Machine-learning estimates, not calculations

Ti$_2$N(111)–Y(0001) interface by ML-predicted r2SCAN+rVV10 (remark: this method has passed no lab check, and failed one on pairs that react) → work of separation 2.5 J/m²
Fm-3m Co(100) on I4/mmm NbPd3(001) by ML-predicted r2SCAN+rVV10 → work of separation 4.9 J/m²